Estimated by a model fitted to DFT

| Compound | Space group | Case | Method | Remark | Result |
|---|---|---|---|---|---|
| θ-Al2O3 | - | one Li atom in place of a host Al atom paired with substitutional Fe on the Al site at nearest-neighbour distance | ML-predicted HSE06 | shallow levels aren't counted | energy of the -1/-2 transition below the conduction band bottom 4.51 eV |
| HfSiO4 | I41/amd | Be in place of one Si atom paired with substitutional Zr on the Si sublattice | ML-predicted HSE06 | - | reaction energy gain for Be_Si(0) + Zr_Si(0) → Be_Si–Zr_Si(0) 0.65 eV |
| B4 ZnO | - | substitutional F on the O site in the first coordination shell of an extra Mn atom between lattice sites | ML-HSE06 | - | binding energy evaluated at the conduction band's bottom 0.11 eV |
| α-quartz GeO2 | P3121 | P on Ge's site next to interstitial vanadium (V, which isn't a vacancy) | ML-estimated HSE06 | shallow levels aren't counted | triple donor level (+3/+2) above E_v 2.48 eV |
| diamond (C) | - | Mg substituting for C and the F interstitial side by side | ML-predicted HSE06 | shallow levels aren't counted | ε(0/-1) − E_V 1.85 eV |
| bixbyite In2O3 | Ia-3 | Nb_In-W_In pair | ML-predicted HSE06 | shallow levels aren't counted | energy of the +4/+3 transition above the valence band top 2.27 eV |
| wurtzite AlN | P63mc | S_N-Li_i complex | ML-predicted HSE06 | - | binding energy (Fermi level at the conduction band's bottom) 0.97 eV |
| monoclinic HfO2 | - | Mo on Hf's site next to Ti on Hf's site | estimated HSE06 | shallow levels aren't counted | 0/-1 charge-state transition energy above the VBM 3.72 eV |
| zinc-blende SiC | - | As on Si's site next to interstitial Na | ML-HSE06 | shallow levels aren't counted | +2/0 charge-state transition energy above the VBM 2.1 eV |
| monoclinic ZrO2 | - | first-neighbour pair formed by Cd occupying one Zr site and Ba substituting for Zr | ML-predicted HSE06 | shallow levels aren't counted | -2/-4 transition level relative to the CBM (downward) 2.81 eV |
| zinc-blende InP | - | Se on P's site next to interstitial Cl | surrogate HSE06 | shallow levels aren't counted | (+2/0) level measured from the valence band maximum 0.47 eV |
| InGaZnO4 | P2/m | fluorine on the oxygen site next to a Be_i interstitial, an ordered alloy | ML-HSE06 | - | equilibrium binding energy at the conduction band's bottom -0.51 eV |
| wurtzite GaN | P63mc | Sn on Ga's site next to interstitial Be | ML-predicted HSE06 | - | binding energy (positive if they attract) (Fermi level at the conduction band's bottom) 0.06 eV |
| bulk 2H-MoS2 | P63/mmc | diffusion of interstitial vanadium, charge state +2 | surrogate DFT (r2SCAN) | - | migration barrier 1.36 eV |
| LaAlO3 | R-3c | diffusing S interstitials carrying total charge -2, rhombohedral | surrogate HSE06 | - | long-range migration barrier 1.21 eV |
| wurtzite BeO | P63mc | Re on Be's site next to interstitial H | ML-predicted HSE06 | - | reaction energy gain for Re_Be(+1) + H_i(-1) → Re_Be–H_i(0) 2.61 eV |